# Values estimated by a neural network (not calculations)

ML-r²SCAN run on rhombohedral Ga3 Nb4 W1 Zr4 (R-3) finished: plasma energy ħω_p = 2.83 eV
ML-r²SCAN run on cubic Al1 Mn2 Rh1 (F-43m) finished: plasma energy ħω_p = 3.64 eV
ML-r²SCAN run on orthorhombic Ge1 Y2 Zn3 (Pmm2) finished: plasma energy ħω_p = 4.24 eV
ML-r²SCAN run on orthorhombic Bi14 Ge2 Mg42 Pt9 Sn1 (Imm2) finished: plasma energy ħω_p = 2.19 eV
ML-r²SCAN run on orthorhombic Co2 Sc2 Ta1 (Immm) finished: plasma energy ħω_p = 3.34 eV
ML-r²SCAN run on trigonal Ag2 Co1 Ga6 (P-3m1) finished: plasma energy ħω_p = 5.33 eV
ML-r2SCAN+rVV10 run on U8Ge3SnTe4 (R-3m) finished: plasma energy ħω_p = 1.57 eV
ML-r²SCAN run on tetragonal Au1 In2 Zn2 (I4/mmm) finished: plasma energy ħω_p = 8.14 eV
ML-r²SCAN run on monoclinic Ba3 In3 Ni1 (C2/m) finished: plasma energy ħω_p = 2.33 eV
ML-r²SCAN run on orthorhombic Al1 Pt5 Sc2 (Pbam) finished: plasma energy ħω_p = 2.95 eV
ML-r²SCAN run on orthorhombic Dy1 Ge2 Ni1 (Immm) finished: plasma energy ħω_p (r2SCAN) = 3.82 eV
ML-r²SCAN run on orthorhombic Ba1 Co3 Fe3 K1 (Amm2) finished: plasma energy ħω_p = 1.90 eV
ML-r²SCAN run on monoclinic Ag3 In2 Y4 (C2/m) finished: plasma energy ħω_p = 2.66 eV
ML-r2SCAN+rVV10 run on trigonal Ca2 Fe2 In2 Sb1 Th2 (P3m1) finished: plasma energy ħω_p = 1.64 eV
ML-r²SCAN run on rhombohedral Cr8 Cu1 Fe3 S16 (R3m) finished: plasma energy ħω_p = 0.53 eV
ML-r²SCAN run on Ba2Mg3Ga2 (C2/m) finished: plasma energy ħω_p = 3.12 eV
ML-r²SCAN run on tetragonal As3 Ba2 Ga1 Ni4 (P-4m2) finished: plasma energy ħω_p = 3.75 eV
ML-r²SCAN run on HfZrZn2Ge (Amm2) finished: plasma energy ħω_p = 3.38 eV
ML-r²SCAN run on tetragonal Cu1 Hf1 Pd1 (P4/nmm) finished: plasma energy ħω_p = 4.36 eV
ML-r²SCAN run on monoclinic Ga3 Mn15 Mo2 Pd1 Sn12 (C2) finished: plasma energy ħω_p = 2.02 eV
ML-r²SCAN run on tetragonal In1 Mg3 Sc4 (I4/mmm) finished: plasma energy ħω_p = 2.80 eV
ML-r²SCAN run on Hf3Pd12Hg (P4/mmm) finished: plasma energy ħω_p = 3.22 eV
ML-r²SCAN run on tetragonal Ga1 O1 Sc1 Y2 (P4/mmm) finished: plasma energy ħω_p = 3.53 eV
ML-r²SCAN run on cubic Ho6 Ni5 Pt1 Tl2 (Pm-3m) finished: plasma energy ħω_p = 4.03 eV